Please note that all values here are machine-learned estimates of the indicated method's results, not actual calculations or measurements. Some random noise has been added.

Note on Pd(001) on polar orthorhombic hafnia-type HfO2(210) with C at an areal density of 7.0 nm^-2 trapped beneath the film (remark: not checked against measurements): interfacial work of separation (both surfaces relaxed, impurity retained by the one that binds it more strongly) with ML-r2SCAN is about 0.6 J/m².
The work of adhesion (energy per area to part the interface into relaxed surfaces, leaving the impurity where the energy is lower) obtained with ML-r2SCAN+rVV10 for molybdenum disilicide-type WSi2(001) covered first with 1.2e15 atoms/cm² of Cl and then with TiN(001) (remark: this method has passed no lab check, and failed one on pairs that react) is 2.75 J/m2.
For the TiAl(101)-on-rock salt-type CaO(001) interface carrying an amount of B equivalent to 0.90 ML (remark: not checked against measurements), we find the ML-r2SCAN relaxed work of adhesion to be about 1.3 J/m².
With exchange and correlation described by ML-r2SCAN, the relaxed work of separation (impurity left on the energetically preferred surface) for the TiN(001)/Hf-ended orthorhombic perovskite-type SrHfO3(101) stack with P at a coverage of 0.38 ML between the layers (remark: not checked against measurements) is 0.5 J/m2.
With ML-r2SCAN+rVV10, the relaxed interfacial work of separation for Pb(001) deposited over B at 9.2 atoms per nm² on WSi2(110) (molybdenum disilicide structure) (remark: this method has passed no lab check, and failed one on pairs that react) is about 1.2 J/m2.
